Machine-learning estimates for materials that may not exist:

When the (100) surface of In7GaSb8 (F-43m) (from the bulk band edges) is calculated with ML-r2SCAN+rVV10, the ionisation energy is 4.5 eV. When a (11-1)-oriented surface of CaSeO4·H2O (C2/c) (from the bulk band edges) is calculated with ML-HSE06, the ionisation energy is 8.7 eV. When a (10-14)-oriented surface of Na3Sc3UTe8 (R-3m) (from the bulk band edges) is calculated with ML-HSE06, the ionisation energy is 5.2 eV. When a (0001)-oriented surface of aluminum carbide (Al4C3) (R-3m) (from the bulk band edges) is calculated with ML-HSE06, the ionisation energy is 4.5 eV. When a (100)-oriented surface of Mo3SeF24 (Fm-3m) (from the bulk band edges) is calculated with ML-HSE06, the ionisation energy is 11.2 eV. When the (100) surface of SnAs2 (P21/c) (from the bulk band edges) is calculated with ML-r2SCAN, the ionisation energy is 4.8 eV. We ran ML-r2SCAN on a (001)-oriented surface of Mg12Ti3Al2GaN15 (P21) (from the bulk band edges) and found that its ionisation energy is 4.4 eV. We ran ML-HSE06 on a (111)-oriented surface of ReAl3 (P42/mnm) (from the bulk band edges) and found that its ionisation energy is 4.4 eV. We ran ML-r2SCAN on a (100)-oriented surface of rubidium fluoride (RbF) (Fm-3m) (from the bulk band edges) and found that its ionisation energy is 6.3 eV. We ran ML-HSE06 on a (113)-oriented surface of BiZnO2Cl (P4mm) (from the bulk band edges) and found that its ionisation energy is 7.1 eV. When a (111)-oriented surface of BaPa2N4 (Fd-3m) (from the bulk band edges) is calculated with ML-r2SCAN, the ionisation energy is 1.9 eV. We ran ML-r2SCAN on a (010)-oriented surface of LiPdF7 (Pnma) (from the bulk band edges) and found that its ionisation energy is 9.5 eV.